Machine-learning estimates, not calculations

With surrogate r2SCAN+rVV10, we obtain for Fd-3m NdMg2(110) on R-3m GaGeTe(0001) (remark: this method failed a lab check: work of separation) a work of separation (WoS) of 0.96 J/m².
With surrogate r2SCAN+rVV10, we obtain for Fd-3m LaMg2(100) on I-42m Cu2HgGeS4(001) (remark: this method failed a lab check: work of separation) a work of separation (WoS) of 2.29 J/m².